Calculated results with some random noise added

formula	symmetry	system	functional	remark	result
HfZrO4	Pc	Y_Hf substitutional defect as a nearest neighbour of the O monovacancy, an ordered alloy	approximate HSE06	-	transition level above valence band (0/-1) 4.2 eV
wurtzite GaN	P63mc	nearest-neighbor pair of Sc in place of one Ga atom and Li in place of one Ga atom	approximate HSE06	-	thermodynamic charge transition level (+1/0) from the valence band 0.32 eV
Al2O3	C2/m	interstitially diffusing P in charge state -1, θ-phase	approximate HSE06	The lowest form's or the saddle's largest moves, in the smaller cell and then in HSE06, add up to over 0.8 Å, so HSE06's value is less sure	activation energy for migration (along [0 1 0]) 0.65 eV
β-Ga2O3	-	substitutional Zn on the Ga site paired with a single F atom replacing O at nearest-neighbour distance	approximate HSE06	-	binding energy (positive if they attract) (F_O(+1) + Zn_Ga(0) → F_O–Zn_Ga(+1)) 0.79 eV
2H-WSe2	-	single Re atom replacing W and an empty W lattice site side by side	approximate HSE06	-	transition level above valence band (-1/-2) 0.65 eV
rutile SnO2	P42/mnm	nearest-neighbor pair of a V_Sn vacancy and tantalum at a tin site	approximate HSE06	the host may rearrange around Ta_Sn–v_Sn(0); Ta_Sn–v_Sn can rearrange into a lower defect; v_Sn(0) can rearrange into a lower defect; the host may rearrange around v_Sn(0); v_Sn can rearrange into a lower defect	binding energy evaluated at mid-gap 1.23 eV
diamond-cubic Ge	Fd-3m	As on Ge's site next to interstitial H	approximate HSE06	-	binding energy (positive if they attract) (between neutral defects) 0.8 eV
4H-SiC	P63mc	vanadium (V, which isn't a vacancy) on Si's site next to a vacancy of Si	approximate HSE06 hybrid DFT	vanadium_Si–v_Si(+1) can rearrange into a lower defect; vanadium_Si–v_Si(0) can rearrange into a lower defect; vanadium_Si–v_Si can rearrange into a lower defect	ε(+/0) − E$_v$ 0.06 eV
low quartz (SiO2)	-	H atom at an interstitial site beside a H atom at an interstitial site	approximate HSE06	the host may rearrange around H_i–H_i(-2)	ε(0/-2) measured down from the conduction band edge 0.91 eV
rutile TiO2	-	Ga on Ti's site	approximate HSE06	sensitive to the host's soft mode	thermodynamic +1/0 level above the valence band 0.01 eV
zircon, ZrSiO4	-	nearest-neighbor pair of F on the O site and a F_O substitution	approximate HSE06	the host may rearrange around F_O–F_O(-1); the host may rearrange around F_O(-1)	binding energy (positive if they attract) (F_O(-1) + F_O(0) → F_O–F_O(-1)) 1.06 eV
InGaZnO4	P2/m	N_O substitution next to Sn on the Ga site, an ordered alloy	approximate HSE06	-	binding energy (positive if they attract) (Fermi level at the conduction band's bottom) 0.85 eV
hafnon, HfSiO4	-	nearest-neighbour configuration of an interstitial H atom and an extra H atom between lattice sites	approximate HSE06	-	transition level for +2/0 relative to the VBM 3.88 eV
zinc-blende BAs	-	arsenic in place of one boron atom paired with interstitial hydrogen	approximate HSE06	-	reaction energy gain for As_B(+1) + H_i(0) → As_B–H_i(+1) 1.64 eV
2H-MoS2	P63/mmc	F_S-N_S pair	approximate HSE06	-	binding energy when E_F lies at the valence band's top 0.83 eV
silicon	-	Li_i defect with the Al_Si substitutional defect as its nearest neighbour	approximate HSE06	-	binding energy for E_F pinned at mid-gap 0.41 eV
monoclinic ZrO2	-	niobium at a zirconium site next to an oxygen atom at an interstitial site	approximate HSE06	-	binding energy of the neutral pair 1.61 eV
m-HfO2	-	F occupying one O site and Sc occupying one Hf site side by side	approximate HSE06	at or just beyond a band edge in HSE06	thermodynamic -1/-2 level above the valence band 6.11 eV
Si3N4	P63/m	interstitial He diffusion, β-phase, charge 0	approximate r2SCAN	-	kinetic barrier to long-range diffusion (along [0 0 1]) 0.26 eV
wurtzite ZnO	-	first-neighbour pair formed by Al at a site normally held by Zn and the O vacancy	approximate HSE06	-	energy gain upon Al_Zn(+1) + v_O(+2) → Al_Zn–v_O(+3) -0.95 eV
rhombohedral perovskite LaAlO3	-	one Ca atom in place of a host La atom adjacent to a single Al vacancy	approximate HSE06	the host may rearrange around Ca_La–v_Al(0)	binding energy of the neutral pair 2.08 eV
cubic InP	F-43m	O_P substitution beside Mg substituting for In	approximate HSE06	-	pair binding energy (Mg_In(-1) + O_P(+1) → Mg_In–O_P(0)) 0.95 eV
ZnTe	F-43m	Al atom occupying a Zn site next to a V_Te vacancy	approximate HSE06	the host may rearrange around Al_Zn–v_Te(-1); Al_Zn–v_Te can rearrange into a lower defect; v_Te can rearrange into a lower defect	association energy for Al_Zn(+1) + v_Te(0) + 2 e⁻ → Al_Zn–v_Te(-1) 1.99 eV
In0.5Ga0.5As, with In and Ga in alternate (001) planes (the real alloy is mostly random)	-	C_As-H_i complex	approximate HSE06	-	binding energy of the complex formed via C_As(-1) + H_i(+1) → C_As–H_i(0) 1.54 eV
2H-WS2	P63/mmc	Re on W's site next to a vacancy of S	approximate HSE06	the donor level of Re_W is probably too deep	reaction energy gain for Re_W(0) + v_S(-1) → Re_W–v_S(-1) 1.43 eV
quartz-type GeO2	-	diffusing Co interstitials in charge state +2, unpaired electrons: 3	approximate HSE06	-	migration energy (along [0 0 1]) 0.19 eV
rock-salt MgO	-	complex of a Sc atom occupying a Mg site and the O vacancy	approximate HSE06	-	E_B (neutral) 0.65 eV
wurtzite AlN	P63mc	Ca in place of one Al atom paired with a vacancy on the Al site	approximate HSE06	Ca_Al–v_Al(+2) can rearrange into a lower defect; the host may rearrange around Ca_Al–v_Al(+2); Ca_Al–v_Al(+1) can rearrange into a lower defect; the host may rearrange around Ca_Al–v_Al(+1); Ca_Al–v_Al can rearrange into a lower defect	ε(+2/+1) − E_V 0.86 eV
hexagonal La2O3	-	interstitial H directly beside Sr substituting for La	approximate HSE06	the host may rearrange around Sr_La–H_i(+1)	ε(+1/0) above the valence band maximum 0.2 eV
Cu2O	Pn-3m	Ni(i) in charge state 0, cuprite	approximate HSE06	At the highest saddle the closed shell isn't the lowest electronic state	energy barrier for diffusion (excluding formation) (in all three dimensions) 0.74 eV
rhombohedral LiTaO3	-	Zn_i in the +2 charge state	approximate r2SCAN	-	long-range migration barrier (within the (0 0 1) plane) 1.6 eV
bixbyite In2O3	-	single C atom replacing O and Si substituting for In on neighbouring sites	approximate HSE06	C_O–Si_In(+3) has rearranged away from the named sites	neutral complex dissociation energy 1.07 eV